Values estimated by a neural network for real and hypothetical materials:

orthorhombic KCsFrHO2 (space group Pnnm) was studied in ML-r2SCAN+rVV10 shifted to the HSE06 gap, where its refractive index for 589 nm light polarised parallel to the c-axis equals 1.80.

tetragonal ordered AlSb0.5P0.5 (space group I-42d) was studied in ML-HSE06, where its estimated smallest direct gap including spin–orbit coupling (SOC) equals 1.72 eV.